Surrogate-model predictions (not first-principles results).

With ML-r2SCAN+U shifted to the HSE06 gap, we obtain for AuHMnO10Si3 (space group No. 15) a birefringence at 589 nm of 0.27.